Machine-learning estimates, not calculations

Q: What does surrogate HSE06 give for the (Be_{Ti}–Be_{i}) defect complex in rutile TiO2 (remark: shallow levels aren't counted)?
A: The ε(0/-) − Ev is 3.23 eV.

Task: estimate the ML-predicted HSE06 result for the (La_{Hf}–Fe_{i}) defect complex in monoclinic HfO2 (space group P21/c, #14).
Answer: Eb (Fermi level at the host's own trapped hole's level, positive means attraction) 0.32 eV

Task: estimate the ML-HSE06 result for the (Si_{N}–Fe_{i}) defect complex in beta-Si3N4 (space group P63/m, #176).
Answer: Eb (n-type limit, EF = Ec, positive means attraction) 0.43 eV

Task: estimate the ML-estimated HSE06 result for W interstitial migration in MoS2 (space group P63/mmc, #194) (bulk 2H, 4+ charge state).
Answer: migration barrier 1.61 eV

Task: estimate the surrogate HSE06 result for the (Fe_{Ga}–Re_{Ga}) defect complex in CuAu-I ordered In0.5Ga0.5As (alloy in an ordered configuration).
Answer: Eb ((Fe_{Ga}-Re_{Ga})^{0} formed from Fe_{Ga}^{-} + Re_{Ga}^{+}, positive means attraction) 0.36 eV

Q: What does ML-estimated r²SCAN give for Si interstitial migration in Cu2O (space group Pn-3m, #224) (cuprite, 4+ charge state)?
A: The migration barrier is 1.08 eV.

Q: What does surrogate HSE06 give for La interstitial migration in ZrO2 (space group P42/nmc, #137) (tetragonal, 3+ charge state)?
A: The migration barrier is 2.35 eV.

Q: What does ML-predicted r²SCAN give for Nb interstitial migration in CaF2 (space group Fm-3m, #225) (fluorite-type, 2+ charge state)?
A: The migration barrier is 2.38 eV.